Estimated by a model fitted to DFT

Crystal	Theory	Remark	Result
Sn-terminated Ti2SnC(0001) (211 MAX structure) with a Cd(0001) overlayer	ML-estimated r2SCAN+rVV10	this method has passed no lab check, and failed one on pairs that react	interface separation energy 1.2 J m-2
Ru2Si(100) [Pnma]/Pb(100) [Fm-3m] interface	ML-estimated r2SCAN+rVV10	-	work of separation per unit area 2.6 J m-2
IrO2(101) [P42/mnm]/SrMnO3(111) [Pm-3m] interface	ML-estimated r2SCAN+rVV10	this method failed a lab check: work of separation	work of separation per unit area 2.3 J m-2
HfRu(110) [Pm-3m]/RbTmO2(10-11) [R-3m] interface	ML-estimated r2SCAN+rVV10	this method failed a lab check: work of separation	work of separation per unit area 1.3 J m-2
Pt(110) [Fm-3m]/Pt2Si(112) [I4/mmm] interface	ML-estimated r2SCAN+rVV10	-	work of separation per unit area 4.2 J m-2
Ir(001) on TaSi2(0001) (C40 structure)	ML-estimated r2SCAN+rVV10	this method has passed no lab check, and failed one on pairs that react	interface separation energy 5.7 J m-2
P63/mmc Lu(0001) on P4/mmm FePt(101)	ML-estimated r2SCAN+rVV10	-	work of separation per unit area 4 J m-2
CoGa(110) [Pm-3m]/SrMg(100) [Pm-3m] interface	ML-estimated r2SCAN+rVV10	-	work of separation per unit area 2.3 J m-2
Fm-3m Co(100) on P42/mnm MoO2(001)	ML-estimated r2SCAN+rVV10	-	work of separation per unit area 2.4 J m-2
Mo3Ge(100) [Pm-3n]/MoO2(100) [P42/mnm] interface	ML-estimated r2SCAN+rVV10	-	work of separation per unit area 2.8 J m-2
Fm-3m GeTe(111) on Cmc21 Rb2S3(110)	ML-estimated r2SCAN+rVV10	-	work of separation per unit area 0.4 J m-2
LaBi(100) [Fm-3m]/PaIr3(100) [Pm-3m] interface	ML-estimated r2SCAN+rVV10	-	work of separation per unit area 2.7 J m-2